Output of a DFT surrogate

crystal	symmetry	case	method	ionisation energy [eV]
monoclinic MnTiO4	C2/m	(010) facet	ML-r²SCAN+U	6.98
orthorhombic Ba3AgHBrF3	Pmmn	(001) facet	ML-r²SCAN	3.32
orthorhombic LiHgTeI	Pmma	(001) facet	ML-r²SCAN+rVV10	6.01
orthorhombic La3NO3	Pnma	(100) facet	ML-r²SCAN	3.37
SrCu2O3	Cmmm	(100) surface	ML-r²SCAN+U	4.26
ZnIn2Ga2As4Se	Cm	(010) surface	ML-r²SCAN+rVV10	5.23
rhombohedral YSiTe3	R-3	(0001) facet	ML-r²SCAN	6.03
CaWO4	F-43m	(111) surface	ML-PBEsol	6.96
monoclinic Sn3MoO6	C2/c	(001) facet	ML-r²SCAN+rVV10	5.90
Li3In2(BO3)3	P21/c	(100) surface	ML-r²SCAN	6.41
monoclinic Cu2Si3O8	C2/m	(001) facet	ML-r²SCAN+U+rVV10	7.10
β-K2SO4-type Rb2MoO4	-	(001) facet	ML-r²SCAN	5.89
orthorhombic SrZr2Fe2O8	Pnma	(100) facet	ML-r²SCAN	5.19
orthorhombic PtOS	P212121	(001) facet	ML-r²SCAN+rVV10	6.18
Zn4O3S	P3m1	(11-20) surface	ML-r²SCAN+rVV10	6.17
orthorhombic Rb2CaBr4	Pbam	(111) facet	ML-r²SCAN	6.10
monoclinic CuInZrS3	P21/m	(11-1) facet	ML-r²SCAN+rVV10	4.91
Sr3Ta6Si4O26	P-62m	(11-20) surface	ML-r²SCAN	6.75
rhombohedral RbRhS2	R-3m	(0001) facet	ML-r²SCAN+rVV10	1.43
monoclinic Sr3MoO6	P21/c	(11-3) facet	ML-r²SCAN	5.06
SiNSOF5	P-1	(001) surface	ML-r²SCAN+rVV10	8.94
GaWF6	R32	(10-11) surface	ML-r²SCAN+U	6.44
rhombohedral HfSnF6	R-3	(11-26) facet	ML-r²SCAN	7.50
orthorhombic WMo2N6	Cmcm	(110) facet	ML-r²SCAN+rVV10	5.46